Rough figures, taken from calculations and perturbed at random.

Next is Sc in place of Al, Ga or In at the interface of In0.5Al0.5P on In0.5Ga0.5P(001) (1.55×10¹⁴ per cm²), where approximate r2SCAN puts the energy at the In site in bulk In0.5Al0.5P relative to the main interface site at 0.12 eV.
Entry for Zr on Si's site in β-Si3N4 (P63/m) (remark: some electrons of Zr_Si(-2) may be the host's own): approximate HSE06 (-/2-) charge transition level above the VBM = about 4.86 eV.
Here the 3D migration barrier for diffusion of interstitial chlorine in boron nitride (F-43m, zinc-blende, q=+1) is given by approximate HSE06 as 2.8 eV.
Entry for TaIr3 in contact with ZnO(000-1) (remark: this method failed its lab check): approximate r2SCAN with HSE06 band edges n-type Schottky barrier = about 0.01 eV.
